Surrogate-model predictions

We ran ML-estimated HSE06 on Ca on Zr's site next to Na on Zr's site in monoclinic ZrO2 (P21/c) and found that its binding energy of the complex (positive if bound) for neutral pair from neutral constituents is 1.56 eV.
When interstitial Ge (Ge$_{\mathrm{i}}$) diffusion in lanthanum aluminium oxide (R$\bar{3}$c) (rhombohedral, 2+ charge state) is calculated with ML-predicted r²SCAN, the migration barrier is 1.59 eV.